According to ML-r²SCAN shifted to the HSE06 gap, K₂Rb₂MoO₅ [I4, tetragonal] has a long-wavelength Δn of 0.122. At the ML-r²SCAN+rVV10 shifted to the HSE06 gap level, P2GeSe4 [R-3m] shows a refractive index nc at 589 nm of 5.55.